Surrogate-model predictions

Mg (0001) grown on tetragonal ZrO2 (101) was studied in ML-estimated r2SCAN+rVV10 (remark: this method failed a lab check: work of separation), where its interface separation energy equals 0.85 J m-2.
Au (001) on Ni2B (101) (CuAl2 type) was studied in ML-estimated r2SCAN+rVV10 (remark: this method has passed no lab check, and failed one on pairs that react), where its work of interfacial separation per unit area equals 3.03 J m-2.
Ti3Al (0001) grown on FeRh (110) was studied in ML-estimated r2SCAN+rVV10, where its interface separation energy equals 4.15 J m-2.
Im-3m Fe(110) on Pnma Pt3Ge2(100) was studied in ML-estimated r2SCAN+rVV10, where its interface separation energy equals 3.75 J m-2.
Within ML-estimated r2SCAN+rVV10, ScSi (010) grown on Mo3B2 (100) is found to have an interface separation energy of 3.12 J m-2.
P-3m1 SiTe2(10-10) on I41md NbP(103) was studied in ML-estimated r2SCAN+rVV10, where its interface separation energy equals 1.05 J m-2.
LaSeF (0001) grown on Sr4As2O (101) was studied in ML-estimated r2SCAN+rVV10, where its interface separation energy equals 1.18 J m-2.
Nb3B2 (111) grown on Nb3Si2 (100) was studied in ML-estimated r2SCAN+rVV10, where its interface separation energy equals 4.49 J m-2.
Sb2TeSe2 (0001) grown on cubic HfO2 (111) was studied in ML-estimated r2SCAN+rVV10, where its interface separation energy equals 0.3 J m-2.
Within ML-estimated r2SCAN+rVV10, ZnSe (110) grown on KBr (110) is found to have an interface separation energy of 0.26 J m-2.
Within ML-estimated r2SCAN+rVV10, Ce (111) on CaF2 (110) (fluorite type) (remark: this method failed a lab check: a work of adhesion's change between two substrates) is found to have a work of interfacial separation per unit area of 0.95 J m-2.
La3TaO7 (100) grown on Bi2SiO5 (100) was studied in ML-estimated r2SCAN+rVV10, where its interface separation energy equals 1.43 J m-2.
Within ML-estimated r2SCAN+rVV10, PtGe (001) grown on Y2BiO2 (103) is found to have an interface separation energy of 1.33 J m-2.
Within ML-estimated r2SCAN+rVV10, YB6 (111) grown on Al5C3N (0001) (remark: this method failed a lab check: work of separation) is found to have an interface separation energy of 1.24 J m-2.
Ge (111) grown on HoN (100) was studied in ML-estimated r2SCAN+rVV10, where its interface separation energy equals 1.28 J m-2.
Within ML-estimated r2SCAN+rVV10, fcc Co (100) grown on SrTe (100) (remark: this method failed a lab check: work of separation) is found to have an interface separation energy of 1.15 J m-2.